formula, functional, remark, work of separation [J m⁻²]
CuAu(101) deposited on quartz-type SiO2(0001), ML-r2SCAN+rVV10, this method failed a lab check, 0.33
Tl(0001) deposited on Ni2Si(101), ML-r2SCAN+rVV10, this method failed a lab check, 1.72
Co(0001) on CeO2(111) (fluorite structure), ML-r2SCAN+rVV10, this method failed a lab check, 1.80
Sb(0001) on RuSi(110) (caesium chloride structure), ML-r2SCAN+rVV10, this method failed a lab check, 1.10
Sb(0001) deposited on CoSi(001), ML-r2SCAN+rVV10, this method failed a lab check, 1.18
Rh(111) deposited on Sc2O3(110), ML-r2SCAN+rVV10, this method failed a lab check, 1.52
Ce(001) deposited on TiB(210), ML-r2SCAN+rVV10, this method failed a lab check, 3.05
Re(0001) deposited on Ni2B(101), ML-r2SCAN+rVV10, this method failed a lab check, 4.94
Mg(0001) deposited on CaO(001), ML-r2SCAN+rVV10, this method failed a lab check, 0.54
Ru(0001) deposited on VB(101), ML-r2SCAN+rVV10, this method failed a lab check, 5.04
Bi(0001) on Mo2C(111) (ζ-Fe2N structure), ML-r2SCAN+rVV10, this method failed a lab check, 1.86
Zn(0001) deposited on ReO3(110), ML-r2SCAN+rVV10, this method failed a lab check, 0.59